Machine-learning estimates, not calculations

crystal & functional & remark & result \\
\hline
HgCdTe2(100) [zincblende (110)] with an Y4C5(010) overlayer & ML-predicted r2SCAN+rVV10 & this method failed a lab check: work of separation & work of separation per unit area 1.7 J m-2 \\
Cu2ZnGeS4(110) with a NiSb(10-10) overlayer & ML-predicted r2SCAN+rVV10 & this method failed a lab check: work of separation & work of separation per unit area 0.8 J m-2 \\
ThIr5(0001) with an Ag3Sn(100) overlayer & ML-predicted r2SCAN+rVV10 & - & work of separation per unit area 3.6 J m-2 \\
Sn(100) on NbN(110) (rock salt structure) & ML-predicted r2SCAN+rVV10 & this method has passed no lab check, and failed one on pairs that react & interface separation energy 2.3 J m-2 \\
AlSb(111)B with a Zn2SiO4(21-31) overlayer & ML-predicted r2SCAN+rVV10 & - & work of separation per unit area 1.5 J m-2 \\
AlInAs2(001) [zincblende (100)] with a NiO(100) overlayer & ML-predicted r2SCAN+rVV10 & - & work of separation per unit area 0.9 J m-2 \\
La2O2Te(103) with a SmSI(0001) overlayer & ML-predicted r2SCAN+rVV10 & - & work of separation per unit area 0.4 J m-2 \\
Zr(0001) on top of diamond-structured C(111) & ML-predicted r2SCAN+rVV10 & this method failed its lab check & interface separation energy 3 J m-2 \\